Predictions of a model fitted to DFT for materials that may not exist:

With ML-r²SCAN, we obtain for UWS3 (Pnma) a spin polarisation of the current of 47 %.
Calculations on Sr3Pd4 (R3) with ML-r²SCAN yield a wavelength at the reflectance minimum of 496 nm.
With ML-r2SCAN+U, we obtain for a (10-1)-oriented surface of Ni(MnO)2(SO4)2 (P2_1/c) an occupied surface-state energy relative to the VBM of 0.23 eV.
With ML-r2SCAN+rVV10 shifted to the HSE06 gap, we obtain for C4H6PdN6Na2O4 (P2/c) a photon energy at which the direct absorption coefficient reaches 1 μm⁻¹ of 4.1 eV.
Calculations on Ca2La3ZrAl2Ni (P4/mmm) with ML-r²SCAN yield a dip reflectance of 49 %.
Calculations on Mg3In6Ge12Ir4Pt8 (I-42m) with ML-r²SCAN yield a single-crystal elastic constant C12 of 100 GPa.
With ML-r2SCAN+rVV10 shifted to the HSE06 gap, we obtain for Cs3K3La4Ce2O12 (P-1) an estimated absorption onset relative to the band gap of 0.46 eV.
With ML-r²SCAN, we obtain for SrSmTi2O5N (Pc) an atomization energy per atom of 6.7 eV per atom.
Calculations on ScHfAs2 (I4_1/amd) with ML-r²SCAN yield a Poisson's ratio σ of 0.24.
Calculations on Rb2ThI6 (P-31m) with ML-r2SCAN+rVV10 yield a conduction-band density-of-states effective mass of 19 m₀.
Calculations on ScNbSb4 (Imm2) with ML-r²SCAN yield a resistivity–mean free path product (ρλ) of 82 ×10⁻¹⁶ Ω m².
With ML-r2SCAN+U shifted to the HSE06 gap, we obtain for Ca2CrZrO6 (P2_1/c) a photon energy at which the direct absorption coefficient reaches 1 μm⁻¹ of 2.4 eV.